CaCdSi (space group P-62m); ML-DFT-r2SCAN; states at Fermi level with spin-orbit coupling 0.0526 per eV per atom
Zr3Ir2Mg7 (space group Cmmm); ML-DFT-r2SCAN; states at Fermi level with spin-orbit coupling 0.505 per eV per atom
Eu3Ga4Ge4 (space group I-43m); ML-DFT-r2SCAN; states at Fermi level with spin-orbit coupling 0.541 per eV per atom
Li3B2C6 (space group P6/mmm); ML-DFT-r2SCAN; states at Fermi level with spin-orbit coupling 0.133 per eV per atom
SbN2Ca2 (space group C2/m); ML-r2SCAN+rVV10; states at Fermi level with spin-orbit coupling 0.249 per eV per atom
Sr2MgRh4Te3 (space group P-4m2); ML-DFT-r2SCAN; states at Fermi level with spin-orbit coupling 0.529 per eV per atom
La2Ga2Zn (space group C2/c); ML-DFT-r2SCAN; states at Fermi level with spin-orbit coupling 0.517 per eV per atom
Pd2CaPt4Si3 (space group P-4m2); ML-DFT-r2SCAN; states at Fermi level with spin-orbit coupling 0.385 per eV per atom
SrCu2SbAs (space group P4/nmm); ML-DFT-r2SCAN; states at Fermi level with spin-orbit coupling 0.339 per eV per atom
Al3GaSn2F4 (space group P4/nmm); ML-DFT-r2SCAN; states at Fermi level with spin-orbit coupling 0.162 per eV per atom
LiLuIr4 (space group Fm-3m); ML-DFT-r2SCAN; states at Fermi level with spin-orbit coupling 0.82 per eV per atom
Hf2InNi2IrPd2 (space group P-3m1); ML-DFT-r2SCAN; states at Fermi level with spin-orbit coupling 0.568 per eV per atom